In the case of MnSi$_{2}$, the room-temperature ML-estimated ε_∞ is 26.4.